Predictions of a model fitted to DFT for known or invented materials

We ran ML-r²SCAN+rVV10 on monoclinic Li3Cs2I5 (space group C2/m) and found that its phonon zero-point energy EZP is 19.9 meV per atom. We ran ML-r²SCAN+rVV10 on triclinic ThPuS2O2 (space group P-1) and found that its phonon zero-point energy EZP is 44.8 meV per atom. We ran ML-r²SCAN+rVV10 on orthorhombic AgKI4 (space group Pbcn) and found that its phonon zero-point energy EZP is 14.4 meV per atom. We ran ML-DFT-r2SCAN on orthorhombic CaAgSbS4 (space group Imma) and found that its phonon zero-point energy EZP is 34.1 meV per atom. When monoclinic OsAs2Se (space group P21/c) is calculated with ML-DFT-r2SCAN, the phonon zero-point energy EZP is 35.6 meV per atom. We ran ML-DFT-r2SCAN on monoclinic Mg2Y2SrN2O11 (space group P2/c) and found that its phonon zero-point energy EZP is 85 meV per atom. We ran ML-DFT-r2SCAN on monoclinic EuBaF5 (space group C2/c) and found that its phonon zero-point energy EZP is 40.3 meV per atom. When AgCu4(TaO4)3 (space group C2/c) is calculated with ML-DFT-r2SCAN, the phonon zero-point energy EZP is 62.2 meV per atom. When orthorhombic HfAl2O5 (space group Cmcm) is calculated with ML-DFT-r2SCAN, the phonon zero-point energy EZP is 81 meV per atom. We ran ML-r²SCAN+rVV10 on orthorhombic ZnMgTe2 (space group Pna21) and found that its phonon zero-point energy EZP is 26.8 meV per atom. We ran ML-DFT-r2SCAN on tetragonal CuWSiAs (space group P4/nmm) and found that its phonon zero-point energy EZP is 39.1 meV per atom. We ran ML-r²SCAN+U on triclinic W3Cr4P6S24 (space group P-1) and found that its phonon zero-point energy EZP is 51.1 meV per atom. We ran ML-DFT-r2SCAN on NH4MnSn3S6 (space group R3) and found that its phonon zero-point energy EZP is 101 meV per atom. We ran ML-r²SCAN+rVV10 on orthorhombic CeNCl (space group Pbcn) and found that its phonon zero-point energy EZP is 46.2 meV per atom. We ran ML-DFT-r2SCAN on monoclinic ZnAl2C4N4 (space group C2/c) and found that its phonon zero-point energy EZP is 108 meV per atom. We ran ML-r²SCAN+rVV10 on Rb7Ni3SbS8 (space group Ibam) and found that its phonon zero-point energy EZP is 27.5 meV per atom.